Learned estimates of DFT results for real and hypothetical materials.

formula; theory; remark; static relative permittivity
gallium lanthanum oxynitride glass (La/(Ga+La) = 0.5, N/(N+O) = 0.5); ML-DFT (r2SCAN); a learned potential made the glass; 22.6
53B2O3–47Na2O glass (mol%); ML-DFT (r2SCAN); a learned potential made the glass; 5.83